Approximate values: calculated results with some random noise added.

The segregation energy (from the interior of Al0.25Ga0.75N) for Cd_Al or Cd_Ga at the Al0.25Ga0.75N/GaN(0001) interface (2.85×10¹⁴ atoms/cm²), according to approximate HSE06, is 0.1 eV.
For Te in place of Ge or Si at the interface of Si0.75Ge0.25 on Si(001) (1.69×10¹⁴ per cm²) (remark: the alloy is an ordered stand-in), the segregation energy (from the interior of Si0.75Ge0.25) at the approximate r2SCAN level of theory is 0.02 eV.
The segregation energy (from the interior of Si0.25Ge0.75) that approximate r2SCAN assigns to substitutional Pb on Ge or Si sites at the Ge/Si0.25Ge0.75(001) interface (1.59×10¹⁴ atoms/cm²) (remark: the alloy is an ordered stand-in) is about 0.0 eV.
We consider substitutional Tl on Ge or Si sites at the Si/Si0.75Ge0.25(001) heterointerface (1.66×10¹⁴ atoms/cm²) (remark: the alloy is an ordered stand-in), for which the approximate HSE06 segregation energy (from the interior of Si0.75Ge0.25) is 0.0 eV.
The value we adopt for the approximate r2SCAN segregation energy (from the interior of Si0.75Ge0.25) of substitutional Te on Ge or Si sites at the Si/Si0.75Ge0.25(001) heterointerface (0.83×10¹⁴ atoms/cm²) (remark: the alloy is an ordered stand-in) is about 0.01 eV.
The segregation energy (from the interior of Ge) for an interstitial sodium impurity at the film-substrate interface of Si0.5Ge0.5 on Ge(001) (0.78×10¹⁴ atoms/cm²) (remark: the alloy is an ordered stand-in), according to approximate r2SCAN, is about -0.06 eV.
System: a substitutional Be impurity (Ge or Si site) at the Ge-on-Si(001) interface (1.69×10¹⁴ atoms/cm²); functional: approximate HSE06; segregation energy (from the interior of Ge): 0.18 eV.
For Se in place of As at the interface of In0.5Al0.5As on In0.5Ga0.5As(001) (1.44×10¹⁴ per cm²), the approximate r2SCAN segregation energy (from the interior of In0.5Al0.5As) is about -0.1 eV.
According to approximate r2SCAN, the segregation energy (from the interior of Si) for Ga in place of Ge or Si at the interface of Ge on Si(111) (1.95×10¹⁴ per cm²) equals -0.40 eV.
Estimated segregation energy (from the interior of Si) for a substitutional B impurity (Ge or Si site) at the Ge-on-Si(111) interface (1.95×10¹⁴ atoms/cm²) (approximate HSE06): -0.6 eV.
